1. Ni3Ga2Al2 (space group I4/mmm): ML-r2SCAN plasmonic quality −ε1/ε2 at 633 nm 0.1
2. Ni5InSb (space group P4/mmm): ML-r2SCAN plasmonic quality −ε1/ε2 at 633 nm 0.7